These calculated values have been blurred a little, so none is exact

monoclinic HfO2, Al on Hf's site next to Sr on Hf's site / approximate HSE06 (remark: the host may rearrange around Al_Hf–Sr_Hf(0); the host may rearrange around Sr_Hf(0)) / neutral binding energy: 2.09 eV